Properties predicted by machine learning for materials that may not exist (not calculations)

According to ML-r2SCAN+rVV10 with HSE06 band edges, FeP2(101) (Pnnm) with a VB(010) (Cmcm) overlayer (remark: this method failed a lab check) has an electron injection barrier of 0.66 eV.
According to ML-DFT (r2SCAN), LaCu2 deposited on 6H-SiC(000-1) has an interfacial energy γ of 1.26 J/m^2.
At the ML-HSE06+SOC level, GaAs0.0625P0.9375/In0.1875Al0.6875Ga0.125P on GaAs(001) (remark: this method failed a lab check) shows a band offset VBM(first layer) − VBM(second layer) of 0.51 eV.
According to ML-hybrid DFT (HSE06), Mg3Pb2O2N2 in R-3m, rhombohedral (remark: without LO-TO splitting) has a maximum zone-center phonon frequency (no LO-TO splitting) of 640 1/cm.
At the ML-DFT (r2SCAN) level, a film of Mg3Be on amorphous ZrO2 (remark: a learned potential made the glass) shows a work of separation with slabs frozen at the interface geometry of 2.13 J/m^2.
At the ML model of a dielectric-dependent hybrid+SOC level, the LaIn0.5Sc0.5O3–KTaO3 heterointerface, (001) orientation, at the in-plane lattice constant of CaSnO3 (remark: this method failed a lab check) shows a band offset VBM(first layer) − VBM(second layer) of 0.19 eV.
According to ML-DFT (r2SCAN), Ru8Ni12Si3B6 in Fm-3m has a ΔEf of -0.32 eV/atom.
At the ML-DFT (r2SCAN) level, the (130) facet of La3Si in Cmcm, orthorhombic shows an E_surf of 0.79 J/m^2.
At the ML-r2SCAN+rVV10 level, Hf7Ti2Si3N in P4/mmm, tetragonal shows an estimated Eg of 0.00 eV.
At the ML-r2SCAN+rVV10 level, CdS(11-20) (P63mc)/BiVO4(11-1) (C2/c) (remark: this method failed a lab check) shows a work of interfacial separation of 0.47 J/m^2.
According to ML-r2SCAN+rVV10, the Zr–Sn antisite pair in SnZr in Pnma, orthorhombic (charge: 0) has a defect formation energy E_form of a closely spaced antisite pair of 3.25 eV.
At the ML-r2SCAN with hybrid band edges level, the amorphous La0.7Hf0.3O1.65/Si interface (remark: a learned potential made the glass; this method failed a lab check) shows a ΔEc (insulator relative to the semiconductor) of 1.84 eV.